Estimates, from a fitted model

Each compound, then its ML-estimated band gap [eV]
Mg₀.₉₉Cd₀.₀₁Te: 3.53
EuNiPtO₄: 1.47
LaMg₂PdF₇: 3.79
Al₄SrSe₇: 3.46
MgNaO₄V: 3.49
Er(AgS)3: 1.73
CaClI: 6.29
Fe₂ZnMoO₆: 1.52
SrLaAsO: 1.55
La₃Zn₃As₅: 0.31
PrMgCuSe₃: 1.84
K2La1.94Ce0.06Sb2S9: 2.12
Na2SeS3: 2.29
Mn0.27Cu0.73TiO3: 1.63
Ba₃Dy₂As₄S₁₆: 2.49
Sn₀.₂₉TePb₀.₇₁: 0.11